ML estimates.

[ML-DFT (r2SCAN)] Y₃InN₄ in P2/c, no. 13, 300 K: frequency at 50% cumulative lattice thermal conductivity = 66.2 cm^-1
[ML-DFT (r2SCAN)] Cr₇P₃N₆F₆ in Cmcm, no. 63, 300 K: frequency at 50% cumulative lattice thermal conductivity = 78.0 cm^-1
[ML-r2SCAN+rVV10] Sr₅Te₄S in Immm, no. 71, 300 K: frequency at 50% cumulative lattice thermal conductivity = 47.7 cm^-1
[ML-DFT (r2SCAN)] LaCuSeN in P2₁/c, no. 14, 300 K: frequency at 50% cumulative lattice thermal conductivity = 41.9 cm^-1